# Learned estimates of DFT results for known or invented materials (not first-principles results)

| Compound | Symmetry | Theory | Hole eff. mass [m0] |
|---|---|---|---|
| Al2O2Se | I4/mmm | ML-DFT (r2SCAN) | 0.67 |
| triclinic C18H14F4N2O2 | #2 | ML-r²SCAN+rVV10 | 8.3 |
| triclinic SnAlBa2F11 | #2 | ML-DFT (r2SCAN) | 14.2 |
| tetragonal AgCsBr2F2 | #107 | ML-r²SCAN+rVV10 | 1.23 |
| tetragonal Y3Li2Cl11 | #88 | ML-DFT (r2SCAN) | 6.4 |
| Rb2Y4Ag4S9 | C2/m | ML-DFT (r2SCAN) | 0.86 |
| Sn2RuTe2 | P21 | ML-r²SCAN+rVV10 | 0.65 |
| MgCd7Hg2Te10 | Imm2 | ML-r²SCAN+rVV10 | 0.63 |
| CoSn(VO4)2 | Pbca | ML-r²SCAN+U | 9.7 |
| tetragonal IrCoHf2Sb2 | #88 | ML-DFT (r2SCAN) | 1.08 |
| trigonal AlAg2RbP2O8 | #147 | ML-r²SCAN+U | 5.6 |
| monoclinic FeZn2O3Br | #8 | ML-r²SCAN+rVV10 | 2.34 |
| monoclinic Zr2ON2 | #15 | ML-DFT (r2SCAN) | 1.19 |
| K3Rb10Na5F18 | C2/c | ML-DFT (r2SCAN) | 11.2 |
| monoclinic TaOI2Br | #12 | ML-r²SCAN+rVV10 | 1.14 |
| triclinic Y11Gd5O24 | #1 | ML-DFT (r2SCAN) | 7.7 |